Estimates, from a fitted model

Columns: ML-estimated Debye temperature θ_D [K]; ML-estimated bulk modulus B [gigapascals]; ML-estimated modulus of elasticity [GPa]; ML-estimated average volume per atom [Å³]
KIn5Te8: 140 19.9 27 35.8
hexagonal Si2Rh6Pb (P-62m, #189): 290 200 190 14.43
Te13Co4: 270 76 120 24.4
Er2Mg3Si5: 420 79 120 19.12
NaPrGeO4: 400 90 100 14.03
Hf1.04Mn0.96P0.9S0.1: 400 158 240 14.71
hexagonal Ca2Ga3Ir (P6/mmm, #191): 290 76 100 20.0
Cs8K6Fe8Sb6O9: 180 26.9 35 26.3
PWNi2: 370 262 250 11.88
CsMnCuAgF6: 250 51 53 15.00
CePSb (P4/nmm): 260 66 100 25.1
LaSn2Se2: 210 56 66 27.7
Zr2Ni2GaSb: 380 128 170 17.90
CrSiRu2 (Fm-3m): 530 267 360 12.70
EuGa13: 260 62 75 19.20
phosphorus pentasulfide: 210 10.4 21 25.2